Within ML-r2SCAN+rVV10, CdGeAs₂(101) [I-42d] with a ZnTe(110) [F-43m] overlayer, coincidence cell 2 (remark: this method failed a lab check) is found to have a work of separation of 0.44 J/m².
Within ML-r2SCAN+rVV10, Pnma SnSe(100) on R-3m Bi2Te3(0001) (remark: this method failed a lab check) is found to have a work of separation of 0.33 J/m².
Within ML-r2SCAN+rVV10, NbN(100) [Fm-3m] with a ZrRh₃(111) [Pm-3m] overlayer (remark: this method failed a lab check) is found to have a work of separation of 3.24 J/m².
CaO₂(001) [I4/mmm] with an Ag₃PO₄(110) [P-43n] overlayer was studied in ML-r2SCAN+rVV10 (remark: this method failed a lab check), where its work of separation equals 0.73 J/m².
Mg₂SiO₄(110) [Fd-3m] with a HgCdTe₂(100) [P-4m2] [zincblende (110)] overlayer was studied in ML-r2SCAN+rVV10 (remark: this method failed a lab check), where its work of separation equals 0.74 J/m².
LaCuO₂(11-20) [R-3m] with a BaSnO₃(110) [Pm-3m] overlayer was studied in ML-r2SCAN+rVV10 (remark: this method failed a lab check), where its work of separation equals 1.27 J/m².
Ca₃AsN(100) [Pnma] with a Si(100) [Fd-3m] overlayer was studied in ML-r2SCAN+rVV10 (remark: this method failed a lab check), where its work of separation equals 1.81 J/m².
BaTiO₃(010) [Amm2] with a Bi₂Te₂Se(0001) [R-3m] overlayer was studied in ML-r2SCAN+rVV10 (remark: this method failed a lab check), where its work of separation equals 0.32 J/m².
Within ML-r2SCAN+rVV10, SrO(100) [Fm-3m] with a Cu₂GeTe₃(010) [Imm2] overlayer (remark: this method failed a lab check) is found to have a work of separation of 0.45 J/m².
Ag₂O₃(010) [Fdd2] with a NaF(100) [Fm-3m] overlayer was studied in ML-r2SCAN+rVV10 (remark: this method failed a lab check), where its work of separation equals 0.58 J/m².
Hf₂N₂S(0001) [P-3m1] with a MoO₂(100) [P2₁/c] overlayer was studied in ML-r2SCAN+rVV10 (remark: this method failed a lab check), where its work of separation equals 1.86 J/m².
F-43m InSb(110) on Fm-3m Au(111) was studied in ML-r2SCAN+rVV10 (remark: this method failed a lab check), where its work of separation equals 1.38 J/m².
Ba₄Ta₂O₉(0001) [P6₃/m] with a V(100) [Im-3m] overlayer was studied in ML-r2SCAN+rVV10 (remark: this method failed a lab check), where its work of separation equals 0.75 J/m².
Mg(10-10) [P6₃/mmc] with a Ni₃Sn₄(001) [C2/m] overlayer was studied in ML-r2SCAN+rVV10 (remark: this method failed a lab check), where its work of separation equals 1.78 J/m².
Pd₇Se₄(100) [P2₁2₁2] with an In(101) [I4/mmm] overlayer was studied in ML-r2SCAN+rVV10 (remark: this method failed a lab check), where its work of separation equals 2.26 J/m².
Within ML-r2SCAN+rVV10, GeAsSe(001) [Pnna] with a Cu₃Sn(001) [Pmmn] overlayer (remark: this method failed a lab check) is found to have a work of separation of 0.45 J/m².